Values estimated by a neural network for real and hypothetical materials (not first-principles results).

[ML-HSE06+SOC] GaAs₁₋ₓPₓ (x = 0.8125)/AlP interface, strained to GaAs (001) (remark: this method failed a lab check): valence band offset of GaAs₀.₁₈₇₅P₀.₈₁₂₅ with respect to AlP = 0.69 eV
[ML-r2SCAN] Hg₂As₂O₇ (space group Fd3̄m): average electron effective mass = 0.175 mₑ